Formula & Symmetry & System & Functional & Remark & Result \\
\hline
CaAs (calcium arsenide) & P$\bar{6}$2m, #189 & O$_{\mathrm{As}}$ defect & ML-r2SCAN+rVV10 with HSE06 band edges & further charges may be stable & donor level (+1/0) above E$_v$ 0.01 eV \\
Ge4P4PtRh2W & F-43m & - & ML-r²SCAN & - & B$_0$ 153 GPa \\
ScSe2 & C2/m & (001) surface, from the bulk band edges & ML-r²SCAN & - & IP 5.39 eV \\
Mg$_2$FeVN$_4$ (magnesium iron vanadium nitride) & P2/m, #10 & Fe/V site exchange, charge: 0 & ML-r²SCAN & - & energy cost of swapping two nearby atoms -0.23 eV \\
SrAl2O4 & P21/m & O migration by the vacancy mechanism, charge: -2, path: the easiest & ML-HSE06 on a learned potential's paths & - & activation energy for migration 0.98 eV \\
potassium orthovanadate(10$\bar{1}$) slab & P2/c, #13 & - & ML-r²SCAN & - & IP 4.16 eV \\
bilayer YSbI & - & - & ML-r2SCAN+rVV10 & this method failed a lab check & separation work 0.243 J/m2 \\
PtSn in contact with N-terminated diamond(001) & - & - & ML-r2SCAN with HSE06 band edges & this method failed a lab check & φ$_{Bn}$ 3.32 eV \\
In$_2$Nb$_3$Se$_4$S$_2$(0001) slab & R$\bar{3}$m, #166 & - & ML-r2SCAN+rVV10 & - & work function φ 4.25 eV \\
Si$_{1-x}$Ge$_x$ (x = 0.9375)/Si$_{1-x}$Ge$_x$ (x = 0.6875) heterojunction, (001) orientation, at the in-plane lattice constant of Si & - & - & ML-HSE06+SOC & this method failed a lab check & valence band offset ΔE$_v$ (positive if lower in Si$_{0.3125}$Ge$_{0.6875}$) 0.27 eV \\
amorphous Si28Sb29Se43 & - & - & ML-r2SCAN+rVV10 & a learned potential made the glass & per-atom formation energy -0.16 eV/atom \\
crystalline TaAlC$_2$ in contact with a-HfSiO$_4$ & - & - & ML-r²SCAN & a learned potential made the glass & work per unit area to separate the interface without relaxation 1.37 J/m2 \\
KTaBr$_6$ (potassium tantalum bromide) & F$\bar{4}$3m, #216 & - & ML-r2SCAN and r2SCAN+rVV10 & - & static dielectric constant κ 7.7 \\
SrPdF$_6$ (strontium palladium fluoride) & P2$_1$, #4 & - & ML-r²SCAN & - & modulus of rigidity (G) 17.9 GPa \\
CoIr4 & I4/m & - & ML-r²SCAN & - & modulus of rigidity (G) 198 GPa \\
amorphous Sn$_{14.9}$Zn$_{10.6}$In$_9$Ga$_{4.7}$O$_{60.9}$ & - & - & ML-r2SCAN+rVV10 & a learned potential made the glass & Young's modulus 115 GPa \\